Surrogate-model predictions

compound  symmetry  case  method  result
Si  -  pair made of O in an interstitial position and Cu in an interstitial position  ML-predicted HSE06  binding energy Eb for (Cu_{i}–O_{i}) (q = +1) formed from Cu_{i} (q = +1) + O_{i} (q = 0) (energy cost of separating the pair) 0.28 eV
HfZrO4  Pc  pair made of a Hf monovacancy and an In atom occupying a Zr lattice site, an ordered alloy  ML-estimated HSE06  binding energy Eb for Fermi level at the host's own trapped hole's level (energy cost of separating the pair) 1.08 eV
alpha-Al2O3  R-3c  Ta on Al's site next to a vacancy of O  estimated HSE06  binding energy Eb for (Ta_{Al}–V_{O}) (q = -3) formed from Ta_{Al} (q = -2) + V_{O} (q = -1) (energy cost of separating the pair) 3.06 eV
zinc-blende BAs  -  pair made of a Si atom occupying an As lattice site and a Ge atom occupying a B lattice site  ML-estimated HSE06  binding energy Eb for (Ge_{B}–Si_{As}) (q = 0) formed from Ge_{B} (q = +1) + Si_{As} (q = -1) (energy cost of separating the pair) 0.67 eV
wurtzite AlN  P63mc  O on N's site next to Sb on Al's site  estimated HSE06  binding energy Eb for (O_{N}–Sb_{Al}) (q = -1) formed from O_{N} (q = -1) + Sb_{Al} (q = 0) (energy cost of separating the pair) 2.58 eV
AlAs  -  pair made of a Re atom occupying an Al lattice site and a Ga atom occupying an Al lattice site  surrogate HSE06  binding energy Eb for (Ga_{Al}–Re_{Al}) (q = +1) formed from Ga_{Al} (q = 0) + Re_{Al} (q = +1) (energy cost of separating the pair) 0.06 eV
monoclinic ZrO2  P21/c  pair made of a W atom occupying a Zr lattice site and a S atom occupying an O lattice site  ML-HSE06  binding energy Eb for (S_{O}–W_{Zr}) (q = +4) formed from S_{O} (q = +2) + W_{Zr} (q = +2) (energy cost of separating the pair) -0.48 eV
4H-SiC  P63mc  pair made of interstitial C and a Se atom occupying a C lattice site  ML-predicted HSE06  binding energy Eb for (Se_{C}–C_{i}) (q = -1) formed from Se_{C} (q = 0) + C_{i} (q = -1) (energy cost of separating the pair) 1.98 eV
tetragonal GeO2  -  pair made of a N atom occupying an O lattice site and a Ca atom occupying a Ge lattice site  ML-estimated HSE06  binding energy Eb for (Ca_{Ge}–N_{O}) (q = +4) formed from Ca_{Ge} (q = 0) + N_{O} (q = +4) (energy cost of separating the pair) 3.53 eV
bixbyite In2O3  Ia-3  Sr on In's site next to interstitial F  estimated HSE06  binding energy Eb for Fermi level in the middle of the gap (energy cost of separating the pair) 0.27 eV
rutile SnO2  -  pair made of a W atom occupying a Sn lattice site and a Sb atom occupying a Sn lattice site  ML-predicted HSE06  binding energy Eb for Fermi level in the middle of the gap (energy cost of separating the pair) -0.67 eV
HfSiO4  I41/amd  pair made of an Y atom occupying a Si lattice site and an As atom occupying a Si lattice site  ML-predicted HSE06  binding energy Eb for Fermi level at the valence band maximum (energy cost of separating the pair) -0.27 eV